A fitted model's guesses for real and hypothetical materials.

When P21/c Sr2B2O5(101) on I4/mmm Ba4Sb2O(101) is calculated with ML-r2SCAN+rVV10 (remark: this method failed a lab check), the work of separation is 0.92 J/m².

When the (10-14) surface of InSnTe2 (R-3m) is calculated with ML-RPBE, the work function is 4.23 eV.

We ran ML-HSE06 hybrid DFT on orthorhombic thallium lithium copper fluoride Tl<sub>2</sub>LiCuF<sub>4</sub> (Fddd, #70) and found that its estimated band gap is 2.77 eV.

We ran ML-r2SCAN with HSE06 band edges on Al_Se in tetragonal LiAlSe₂ (I4̄2d) (remark: further charges may be stable) and found that its transition level above valence band (+1/0) is 2.17 eV.

When monoclinic C<sub>12</sub>H<sub>20</sub>O<sub>4</sub> (P2<sub>1</sub>, #4) is calculated with ML-r2SCAN+rVV10, the bulk modulus is 13.6 GPa.

We ran ML-HSE06 + SOC on CdSe/ZnSe0.375Te0.625 on CdSe(001) (remark: this method failed a lab check) and found that its hole barrier from the first layer into the second is -0.65 eV.

When the IrSn–AlSb(001) interface is calculated with ML-r2SCAN meta-GGA, the interface energy is 0.37 J/m².

When hexagonal lanthanum iridium arsenide LaIr<sub>3</sub>As<sub>2</sub> (P6/mmm, #191) is calculated with ML-r2SCAN meta-GGA, the estimated band gap is 0.00 eV.